# Machine-learning estimates

## La$_6$Rh$_5$ intermetallic in Amm2, (010) facet
ML-r2SCAN results
r²SCAN adsorption energy of H: -0.83 eV